Rough figures, taken from calculations and perturbed at random

When substitutional C on the O sublattice paired with Sn replacing a Hf atom in monoclinic HfO2 is calculated with approximate HSE06, the binding energy of the complex formed via C_O(+4) + Sn_Hf(0) → C_O–Sn_Hf(+4) is 0.69 eV.